Surrogate-model predictions

1T'-MoTe2(001) with a TaTe4(100) overlayer by surrogate r2SCAN+rVV10 -> work per unit area to separate the interface into two free surfaces 0.32 J m-2
Ag(111) with a TmIn3(100) overlayer by surrogate r2SCAN+rVV10 -> work per unit area to separate the interface into two free surfaces 1.89 J m-2
Im-3m W(110) on P-62m Pt2Ge(11-21) by surrogate r2SCAN+rVV10 -> work per unit area to separate the interface into two free surfaces 4.4 J m-2
film of Re(0001) on Ti-ended Ti3SiC2(0001) (312 MAX type) by surrogate r2SCAN+rVV10 (remark: this method has passed no lab check, and failed one on pairs that react) -> reversible work per unit area to separate the interface into two free surfaces 5.22 J m-2
KInTe2(100) with a VTc(111) overlayer by surrogate r2SCAN+rVV10 (remark: this method failed a lab check: work of separation) -> work per unit area to separate the interface into two free surfaces 2.25 J m-2
Au(001) on PtSi(111) (MnP structure) by surrogate r2SCAN+rVV10 (remark: this method has passed no lab check, and failed one on pairs that react) -> reversible work per unit area to separate the interface into two free surfaces 2.35 J m-2
K2Se(111) with a Sb2Te3(0001) overlayer by surrogate r2SCAN+rVV10 -> work per unit area to separate the interface into two free surfaces 0.21 J m-2
I4/mcm Ir3Si(101) on Fd-3m HfMo2(111) by surrogate r2SCAN+rVV10 -> work per unit area to separate the interface into two free surfaces 6.35 J m-2
film of Ir(001) on C-ended W2C(110) (ζ-Fe2N type) by surrogate r2SCAN+rVV10 (remark: this method has passed no lab check, and failed one on pairs that react) -> reversible work per unit area to separate the interface into two free surfaces 4.47 J m-2
As2SO6(001) with a NbAs2(001) overlayer by surrogate r2SCAN+rVV10 (remark: this method failed a lab check: work of separation) -> work per unit area to separate the interface into two free surfaces 1.16 J m-2
ScPt3(100) with a NiTe2(0001) overlayer by surrogate r2SCAN+rVV10 -> work per unit area to separate the interface into two free surfaces 2.11 J m-2
Pnma Cr3C2(100) on Fm-3m Fe3Al(100) by surrogate r2SCAN+rVV10 -> work per unit area to separate the interface into two free surfaces 5.22 J m-2
Pd13Te3(100) with a LaSb(100) overlayer by surrogate r2SCAN+rVV10 -> work per unit area to separate the interface into two free surfaces 2.34 J m-2
B6As(0001) with a RbNdO2(0001) overlayer by surrogate r2SCAN+rVV10 -> work per unit area to separate the interface into two free surfaces 0.62 J m-2
TeO2(101) with a hexagonal NbN(10-10) overlayer by surrogate r2SCAN+rVV10 (remark: this method failed a lab check: work of separation) -> work per unit area to separate the interface into two free surfaces 0.66 J m-2
AlAs(110) with a Sr3Ti2O7(001) overlayer by surrogate r2SCAN+rVV10 -> work per unit area to separate the interface into two free surfaces 1.09 J m-2
AuSn4(001) with a Nb2Se(100) overlayer by surrogate r2SCAN+rVV10 -> work per unit area to separate the interface into two free surfaces 1.44 J m-2
GdNbO4(010) with a cubic C(110) overlayer by surrogate r2SCAN+rVV10 -> work per unit area to separate the interface into two free surfaces 1.23 J m-2
AgInS2(110) with a TaTe4(100) overlayer by surrogate r2SCAN+rVV10 (remark: this method failed a lab check: work of separation) -> work per unit area to separate the interface into two free surfaces 0.39 J m-2
fcc Co(100) with an YZn(111) overlayer by surrogate r2SCAN+rVV10 -> work per unit area to separate the interface into two free surfaces 3.37 J m-2
P63/mmc Er(10-10) on P63/mmc Ho(10-11) by surrogate r2SCAN+rVV10 -> work per unit area to separate the interface into two free surfaces 2.29 J m-2
CuS2(100) with a TiIr3(100) overlayer by surrogate r2SCAN+rVV10 -> work per unit area to separate the interface into two free surfaces 3.17 J m-2
Fd-3m LaPt2(111) on P4/nmm BiOI(001) by surrogate r2SCAN+rVV10 (remark: this method failed a lab check: work of separation) -> work per unit area to separate the interface into two free surfaces 0.96 J m-2
PbSe(100) with an AuI(001) overlayer by surrogate r2SCAN+rVV10 -> work per unit area to separate the interface into two free surfaces 0.26 J m-2
Li2Se(110) with a Cu(110) overlayer by surrogate r2SCAN+rVV10 (remark: this method failed a lab check: work of separation) -> work per unit area to separate the interface into two free surfaces 1.16 J m-2
Cmcm VB(001) on Fm-3m Co(110) by surrogate r2SCAN+rVV10 -> work per unit area to separate the interface into two free surfaces 4.59 J m-2
Ir2Si(001) with a HfGe2(010) overlayer by surrogate r2SCAN+rVV10 -> work per unit area to separate the interface into two free surfaces 3.57 J m-2
Gd2BiO2(103) with a cubic La(100) overlayer by surrogate r2SCAN+rVV10 -> work per unit area to separate the interface into two free surfaces 2.05 J m-2
Pr(0001) with a Pt(100) overlayer by surrogate r2SCAN+rVV10 -> work per unit area to separate the interface into two free surfaces 4.67 J m-2
AgBr(100) with a VTc(110) overlayer by surrogate r2SCAN+rVV10 (remark: this method failed a lab check: work of separation) -> work per unit area to separate the interface into two free surfaces 1.72 J m-2
film of Cd(0001) on Ti-ended Ti5Si3(0001) (Mn5Si3 type) by surrogate r2SCAN+rVV10 (remark: this method has passed no lab check, and failed one on pairs that react) -> reversible work per unit area to separate the interface into two free surfaces 2.41 J m-2
Y3Ge5(001) with a MnPt(001) overlayer by surrogate r2SCAN+rVV10 -> work per unit area to separate the interface into two free surfaces 3.36 J m-2